Machine-learning estimates for known or invented materials (not calculations):

We ran ML-r2SCAN+rVV10 on SrAg2SnSe2S2 (C2, #5) (remark: without LO-TO splitting) and found that its highest zone-center phonon frequency is 344 cm-1. We ran ML-r2SCAN+rVV10 on CsIn4Sb5 (Pm, #6) and found that its estimated band gap is 0.18 eV.